Surrogate-model predictions for materials that may not exist (not simulated directly):

Formula	Space group	System	Theory	Remark	Result
Dy3Cu3Sb4	I-43d	at 300 K	ML-DFT-r2SCAN	-	isotopically pure lattice thermal conductivity 2.2 W/mK
Sc3FeC4/CdS(0001) stack	-	-	ML-DFT-r2SCAN	-	areal energy density of the interface -1.8 J m⁻²
Bi2NiGeO6	R3	(10-11) facet	ML-DFT-r2SCAN	-	surface formation energy 0.8 J m⁻²
interface of Ga0.875Al0.125Sb with In0.125Al0.875As0.125Sb0.875 on a (110) InAs substrate	-	-	ML-HSE06 + SOC	this method failed a lab check	conduction-band edge of In0.125Al0.875As0.125Sb0.875 above that of Al0.125Ga0.875Sb 0.3 eV
Na2SrVO(PO4)2	Pnma	-	ML-DFT-HSE06	-	predicted band gap 4.1 eV
Ce(001) on MoN(10−10) (δ-MoN structure)	-	-	ML-r2SCAN+rVV10	this method failed a lab check	work of separation W_sep 3.3 J m⁻²
In2Se3(10-10) on a WSe2(0001) substrate	-	-	ML-r2SCAN+rVV10	this method failed a lab check	work of separation W_sep 0.2 J m⁻²
PrDyP10	P21/m	(101) facet, from the bulk band edges	ML-DFT-r2SCAN	4f levels left out	IP 5.2 eV
molybdenum	-	migration of the molybdenum interstitial, path: the easiest	ML-r2SCAN on a learned potential's paths	-	migration energy 0.1 eV
TiZn2Hg4Ru2Br15	C2	-	ML-r2SCANh	-	total (electronic + ionic) dielectric constant 9
Co(0001)/Ta3N5(011) stack	-	-	ML-r2SCAN+rVV10	this method failed a lab check	work of separation W_sep 2.0 J m⁻²
amorphous W78Ti19Ta3	-	-	ML-DFT-r2SCAN	a learned potential made the glass	E_form 0.3 eV/atom
TaNi2/ZnO(000-1) stack	-	-	ML-r2SCAN with HSE06 band edges	this method failed a lab check	n-type Schottky barrier 0.2 eV
ZnAl2O4	I-4	at 300 K	ML-DFT-r2SCAN	-	isotopically pure lattice thermal conductivity 19 W/mK
Ga2MnMo	Fm-3m	-	ML-DFT-r2SCAN	-	plasma frequency 5.3 eV
Au2Mg	Cmcm	(001) facet	ML-DFT-r2SCAN	-	adsorption energy E_ads of S at the r2SCAN level -0.8 eV
SrCaMg4BiSb3	P3m1	(01-11) facet, from the bulk band edges	ML-DFT-r2SCAN	-	IP 3.8 eV
CsNaMg2P2	P4mm	-	ML-DFT-r2SCAN	-	ε_∞ (r2SCAN) 5.9
TiTe/InGaAs2(001) stack	-	-	ML-DFT-r2SCAN	-	areal energy density of the interface 0.0 J m⁻²
a-SiO2–BiPt interface	-	-	ML-DFT-r2SCAN	a learned potential made the glass	work per unit area to separate the interface without relaxation 0.0 J m⁻²
TlScTe2	R-3m	(0001) facet	an ML model of the study of adsorption in HSE06 (starting from r2SCAN's structures)	-	energy of adsorption of COOH from the Heyd–Scuseria–Ernzerhof (HSE06) functional 0.3 eV
LiCd2Zn2AlS6	P21	(100) facet	ML-r2SCAN+rVV10	-	IP 6.5 eV
interface of β-AlGa0.75In0.25O3 with β-Ga2O3 on a (−201) β-Al0.75Ga1.25O3 substrate	-	-	an ML model of a dielectric-dependent hybrid + SOC	this method failed a lab check	valence-band edge of β-AlIn0.25Ga0.75O3 above that of β-Ga2O3 0.0 eV
Au2HgSiTe2S2	C2	-	ML-DFT-r2SCAN	without LO-TO splitting	highest-frequency Γ mode without LO–TO splitting 484 cm⁻¹